Machine-learning estimates, not calculations

Within ML-estimated r2SCAN+rVV10, a Pd(111) coating on rock salt-structured NaCl(001) (remark: this method failed a lab check: a work of adhesion's change between two substrates) is found to have a work of separation of 0.59 J/m². Within ML-estimated r2SCAN+rVV10, P63/mmc Be(0001) on Fm-3m Ir(100) is found to have a work of separation of 5.52 J/m². the MnPS3(001) (C2/m)/InS(010) (Pnnm) interface was studied in ML-estimated r2SCAN+rVV10, where its work of separation equals 0.22 J/m². Pm-3m VRh3(100) on Immm K2PtS2(011) was studied in ML-estimated r2SCAN+rVV10 (remark: this method failed a lab check: work of separation), where its work of separation equals 1.32 J/m². the Ga2Te5(100) (I4/m)/RbTmS2(0001) (R-3m) interface was studied in ML-estimated r2SCAN+rVV10, where its work of separation equals 0.34 J/m². Within ML-estimated r2SCAN+rVV10, the Al(110) (Fm-3m)/NdScO3(100) (Pnma) interface (remark: this method failed a lab check: work of separation) is found to have a work of separation of 1.69 J/m². the SnSe(100) (Pnma)/RbHoSe2(10-11) (R-3m) interface was studied in ML-estimated r2SCAN+rVV10, where its work of separation equals 0.31 J/m². Within ML-estimated r2SCAN+rVV10, the NiAl(111) (Pm-3m)/IrO2(100) (P42/mnm) interface is found to have a work of separation of 3.89 J/m². R3m GeTe(11-20) on Fm-3m Xe(110) was studied in ML-estimated r2SCAN+rVV10, where its work of separation equals 0.19 J/m². Within ML-estimated r2SCAN+rVV10, I4/mmm Rb2HgO2(001) on Fm-3m K2Te(111) is found to have a work of separation of 0.29 J/m². Within ML-estimated r2SCAN+rVV10, the InTe(100) (Fm-3m)/NdN(100) (Fm-3m) interface (remark: this method failed a lab check: work of separation) is found to have a work of separation of 0.92 J/m². the SrTiN2(001) (P4/nmm)/SrTiO3(100) (Pm-3m) interface was studied in ML-estimated r2SCAN+rVV10, where its work of separation equals 3.23 J/m².